Properties predicted by machine learning (not first-principles results)

CuZn2 [P-3m1, trigonal], paired Zn-on-Cu and Cu-on-Zn antisites, charge: 0 by ML-r²SCAN -> swap energy ΔE_swap for two nearby atoms 0.24 eV
Y11Al20VO48 (013) surface [F222, orthorhombic], from the bulk band edges by ML-HSE06 -> VBM depth below vacuum 6.23 eV
K2Zn3SiAs4 (010) surface [Ibam, orthorhombic] by ML-r²SCAN -> surface energy γ 0.31 J/m2
amorphous SiO2/HfO2 with an oxide layer of 75% Ca and 25% Zr by ML-r²SCAN (remark: a learned potential made the glass; this method failed a lab check; the HfO2 is largely crystalline) -> change in threshold voltage -0.691 V